(112) Hf2Ni4CoGe3 surface [P-4m2, no. 115] by ML-RPBE => RPBE-calculated adsorption energy E_ads for CO -1.61 eV
(11-22) Ba3LaZnSb4Au5 surface [P-6c2, no. 188] by an ML model of the study of adsorption in HSE06 (starting from r²SCAN's structures) => energy of hydrogen adsorption with the Heyd–Scuseria–Ernzerhof (HSE06) functional -0.27 eV
(111) Au3Ga surface [Pmmn, no. 59] by ML-DFT-r2SCAN => ΔE_CO* (r2SCAN) -0.35 eV
(211) PdCu4Al2 surface [I4/mmm, no. 139] by an ML model of the study of adsorption in HSE06 (starting from r²SCAN's structures) => energy of hydrogen adsorption with the Heyd–Scuseria–Ernzerhof (HSE06) functional -0.36 eV
(103) NbY2C3 surface [Immm, no. 71] by an ML model of the study of adsorption in HSE06 (starting from r²SCAN+rVV10's structures) => energy of sulfur adsorption with the Heyd–Scuseria–Ernzerhof (HSE06) functional -2.98 eV
(010) Ta5FeGe3 surface [Cm, no. 8] by ML-DFT-r2SCAN => O adsorption energy (r2SCAN) -2.64 eV
Mn3Al4Fe3Mo6 [P3m1], (11-20) surface by ML-DFT-r2SCAN => ΔE_NH3* (r2SCAN) -1.16 eV
(111) NbW6Mo3 surface [P2_1/m, no. 11] by ML-DFT-r2SCAN => Cl adsorption energy (r2SCAN) -2.15 eV
(01-15) Mg3Hf4N8 surface [R-3m, no. 166] by ML-RPBE => adsorption energy of atomic hydrogen at the GGA-RPBE level -1.53 eV
(010) C7H7NO5S surface [Cm, no. 8] by ML-RPBE => adsorption energy of atomic hydrogen at the GGA-RPBE level 0.45 eV
Nb2WBC2 [Cmcm], (010) surface by ML-RPBE => adsorption energy of atomic nitrogen at the GGA-RPBE level 0.01 eV
C14H20N2NaO2P [Cc], (021) surface by ML-BEEF-vdW, on RPBE's structures => S adsorption energy (BEEF-vdW) 0.11 eV
Si2GeBi3As3 [P213], (100) surface by ML-RPBE => RPBE-calculated adsorption energy E_ads for CO -0.18 eV
(110) Sc3Fe6Ge2 surface [Im-3m, no. 229] by ML-RPBE => adsorption energy of atomic hydrogen at the GGA-RPBE level -0.89 eV
(10-14) Ti2TaW2C5 surface [R-3m, no. 166] by ML-RPBE => RPBE-calculated adsorption energy E_ads for N2 -0.31 eV
(110) GaV4Se8 surface [F-43m, no. 216] by an ML model of the study of adsorption in HSE06 (starting from r²SCAN's structures) => HSE06 adsorption energy of CO -0.80 eV
(101) ZrNiSi surface [Pnma, no. 62] by an ML model of the study of adsorption in HSE06 (starting from r²SCAN+rVV10's structures) => energy of oxygen adsorption with the Heyd–Scuseria–Ernzerhof (HSE06) functional -2.28 eV
NaZr7TaS6N4 [I4mm], (112) surface by ML-RPBE => RPBE-calculated adsorption energy E_ads for OH -1.63 eV
(001) Y2Re2Si2C surface [C2/m, no. 12] by ML-RPBE => adsorption energy of atomic hydrogen at the GGA-RPBE level -0.44 eV
(01-12) MgSn4Se5 surface [R-3m, no. 166] by ML-RPBE => RPBE-calculated adsorption energy E_ads for OH 0.42 eV
PuRuB2 [Pnma], (210) surface by ML-RPBE => RPBE-calculated adsorption energy E_ads for CO -1.83 eV
Ta6Ni8Be15 [Fm-3m], (111) surface by an ML model of the study of adsorption in HSE06+D4 (starting from r²SCAN's structures) => H2O adsorption energy (HSE06+D4) -1.35 eV
CuSn2 [Fm-3m], (111) surface by an ML model of the study of adsorption in HSE06 (starting from r²SCAN's structures) => energy of hydrogen adsorption with the Heyd–Scuseria–Ernzerhof (HSE06) functional 0.30 eV
(110) YNi4Ge2 surface [Pnnm, no. 58] by ML-RPBE => adsorption energy of atomic nitrogen at the GGA-RPBE level -0.41 eV